Estimated by a model fitted to DFT

Compound; Space group; Case; Functional; Migration barrier [eV]
TaN; P-6m2; Sb migration by the vacancy mechanism, WC-type, on Ta's site, paired with a vacancy of Ta; ML-estimated r2SCAN; 3.55
3C-SiC; F4̄3m; Vac(Si)-mediated La(Si) diffusion, net charge 0; ML-r2SCAN; 5.55
GaN; P63mc; Nb migration by the vacancy mechanism, wurtzite, on Ga's site, paired with a vacancy of Ga, charge -1; estimated HSE06; 2.7
MgO; Fm-3m; As migration by the vacancy mechanism, rock-salt, on O's site, paired with a vacancy of O, charge +1; ML-estimated r2SCAN; 2.98
bixbyite Y₂O₃; Ia3̄; Na interstitial migration, singly positive; surrogate r2SCAN; 1.27
wurtzite BeO; P6₃mc; Ga interstitial migration, singly negative; ML-r2SCAN; 1.05
zinc-blende BAs; F4̄3m; Vac(B)-mediated Cd(B) diffusion, net charge -4; ML-estimated r2SCAN; 3.87
orthorhombic NiSi; Pnma; H interstitial migration; estimated r2SCAN; 0.57